# Properties predicted by machine learning for known or invented materials

ML-r²SCAN with HSE06 band edges run on Rb3GdV2O8 (P-3m1), interstitial O, in the growth that favours it most (remark: further charges may be stable) finished: defect formation energy at mid-gap = 2.0 eV
an ML model of the study of a defect (r²SCAN, against HSE06's band edges) run on GaCuSeS (I212121), Si-on-Se substitution (Si_Se) (remark: further charges may be stable) finished: ΔEf of the defect at midgap under optimal growth conditions for its formation = 2.5 eV
ML-r²SCAN with HSE06 band edges run on Au2Se3 (Fdd2), interstitial Ne, in the growth that favours it most (remark: further charges may be stable) finished: defect formation energy at mid-gap = 0.8 eV
an ML model of the study of a defect (r²SCAN, against HSE06's band edges, with one trapped carrier's self-interaction removed) run on BeMgTe2 (Pna21), Al-on-Be substitution (Al_Be) (remark: further charges may be stable) finished: ΔEf of the defect at midgap under optimal growth conditions for its formation = 0.4 eV